Surrogate-model predictions

Calculations on V(100) deposited on Fe(110) with estimated r2SCAN+rVV10 yield an interfacial work of separation of 4.8 J m-2. With estimated r2SCAN+rVV10, we obtain for Ca(100) deposited on LaOCl(001) (remark: this method failed a lab check: work of separation) an interfacial work of separation of 0.5 J m-2. With estimated r2SCAN+rVV10, we obtain for P-3m1 MgBr2(0001) on P-3m1 SrMg2As2(0001) an interfacial work of separation of 0.2 J m-2. With estimated r2SCAN+rVV10, we obtain for Ni5Ge3(100) deposited on Nb(110) an interfacial work of separation of 4.1 J m-2. With estimated r2SCAN+rVV10, we obtain for CrB4(100) deposited on Zr3Si(110) an interfacial work of separation of 5.6 J m-2. With estimated r2SCAN+rVV10, we obtain for LaOS(201) deposited on Ge(100) an interfacial work of separation of 1.3 J m-2. With estimated r2SCAN+rVV10, we obtain for ZrGe2(010) deposited on Y4C5(100) an interfacial work of separation of 2 J m-2. Calculations on WC(11-20) deposited on Ru7B3(0001) with estimated r2SCAN+rVV10 yield an interfacial work of separation of 5.4 J m-2.